README: all listed values are machine-learned estimates of what the stated method would give and should not be cited as calculations or measurements. Some random noise has been added.

Evaluating the E_bind (neutral pair from neutral constituents, isolated defects minus complex) for the F-P pair (F_O–P_Si) in hafnium orthosilicate (HfSiO4) (No. 141) with ML-HSE06 hybrid DFT gives about 0.29 eV.
For a phosphorus–vacancy defect pair (P_{Y}–Va_{Y}) in cubic yttrium oxide (Ia-3), ML-HSE06 hybrid DFT gives the complex binding energy for neutral pair from neutral constituents (isolated defects minus complex) as about 6.7 eV.
Evaluating the binding energy Eb for neutral pair from neutral constituents (> 0 is attractive) for the (Re_Ti–Pdᵢ) defect complex in rutile TiO₂ with ML-HSE06 hybrid DFT gives 2.16 eV.
[ML-HSE06 hybrid DFT] The binding energy E$_b$ (neutral defects, positive means attraction) for the complex formed by interstitial Co and a Sb substitutional on O in antiferrodistortive STO is 2.0 eV.
The table lists the ML-HSE06 hybrid DFT binding energy for neutral defects (positive = bound) for interstitial Ag next to interstitial Au in wurtzite AlN (P63mc) as about 3.6 eV.
In ML-HSE06 hybrid DFT, the E_b for neutral defects (positive if bound) associated with H on Te's site next to Li on Cd's site in zinc-blende CdTe (F-43m) is 1.0 eV.
ML-HSE06 hybrid DFT | the first-neighbour pair formed by one gold atom adsorbed on the sheet and the P_Se substitutional defect in 1L-WSe2 | pair stabilization energy (energy saved by combining two neutral defects into a neutral complex) | 2.1 eV
Question: For the Ru-Mo pair (Ru(i)–Mo(Ga)) in gallium phosphide (GaP), what is the association energy (neutral defects, isolated defects minus complex) in ML-HSE06 hybrid DFT? Answer: about 1.7 eV.
Evaluating the E_bind (neutral defects, isolated defects minus complex) for Nb on Mg's site next to interstitial O in MgO (Fm-3m) with ML-HSE06 hybrid DFT gives 5.8 eV.
Within the ML-HSE06 hybrid DFT approximation, the pairing energy for neutral defects (positive if bound) for a pair made of As at the O position and interstitial O in ceria (CeO2) takes the value about 1.5 eV.
Modelling Ti on Be's site next to interstitial F in wurtzite BeO (P63mc) with ML-HSE06 hybrid DFT, one finds that the binding energy (positive if they attract) (between neutral defects) is about 8.06 eV.
